Machine-learning estimates for known or invented materials

[ML-r²SCAN with HSE06 band edges] CoAl/InGaAs2(001) stack (remark: this method failed a lab check): Schottky barrier height for electrons = -0.1 eV
[ML-r2SCAN meta-GGA] orthorhombic Y3Ir4P4 in Immm: rigidity modulus = 86 GPa
[ML-r²SCAN+rVV10] amorphous La0.61Hf0.39O1.7 (remark: a learned potential made the glass): E = 97 GPa
[ML-r2SCAN meta-GGA] amorphous Zr0.8Si0.11Cu0.09 (remark: a learned potential made the glass; the modulus is about 15% above a fully relaxed glass's): E = 81 GPa
[ML-r2SCAN meta-GGA] Ba7PbO8 in R3m (remark: without LO-TO splitting): top zone-centre optical mode = 429 1/cm
[ML-HSE06 hybrid DFT] tetragonal Al2BiSb in I-42d, Pb_Bi center (remark: further charges may be stable): (-1/0) CTL above the VBM = 0.1 eV
[ML-r2SCAN meta-GGA] Co2TiIn in Pmmn: bulk modulus B = 136 GPa
[ML-r2SCAN meta-GGA] ScNi2Ga/AlP(110) stack: interface energy = 0.1 J m⁻²